crystal & space group & case & theory & remark & result \\
\hline
intermetallic TaZr3 & No. 71 & - & ML-r²SCAN, quasi-harmonic to first order & - & r²SCAN orientation-averaged coefficient of linear thermal expansion at 300 K 6.7 ppm/°C \\
In0.25Al0.75As0.25P0.75/ZnSe (substrate: ZnSe0.8125Te0.1875(001)) & - & - & ML-HSE06 + SOC & this method failed a lab check & conduction band discontinuity ΔE_c (positive if higher in ZnSe) -0.01 eV \\
BaMnSc2S5 & Pnma & - & ML-r2SCAN meta-GGA & - & formation energy -2.04 eV/atom \\
intermetallic La2Cu2Al & No. 15 & (Al_Cu + Cu_Al) defect complex, charge: 0 & ML-r2SCAN meta-GGA & - & formation energy of a pair of neighbouring anti-site defects 0.51 eV \\